Source of all values: a machine-learned model estimating the named method's output, not calculations or measurements. Some random noise has been added.

The predicted bulk-to-interface segregation energy for selenium at a site normally held by Si at the boundary between SiGe(100) and a film of Sc5Si3 (remark: an idealized interface), using ML-estimated r2SCAN, is -3.0 eV.
ML-estimated HSE06 puts the binding energy (positive if they attract) (between neutral defects) for the Ru_Ge–B_i complex in Ge at 2.4 eV.
When the Rh(111)/LiNbO3(11-20) junction incorporating 3.3 atoms/nm² of sulfur (remark: this method failed a lab check: a work of adhesion's change between two substrates) is treated with ML-estimated r2SCAN+rVV10, the relaxed work of separation (impurity left on the energetically preferred surface) is 0.5 J/m².
In ML-estimated HSE06, the E<sub>bind</sub> (positive if bound) for neutral pair from neutral constituents associated with the titanium–chromium complex (Ti<sub>i</sub>–Cr<sub>Sc</sub>) in cubic scandia is about 2.07 eV.
Property: interstitial-to-cluster binding energy; system: the B2V cluster in diamond-cubic Ge (Fd3̄m, #227) after capturing molybdenum at an interstitial site (remark: all defects neutral); ML-estimated HSE06 value: about 4.85 eV.
With the ML-estimated HSE06 functional, the interstitial trapping energy (energy before capture minus energy after, neutral charge states throughout) for the vanadium interstitial held at a complex of one vacancy and three Be on adjoining lattice sites in α-Ge works out to 2.1 eV.
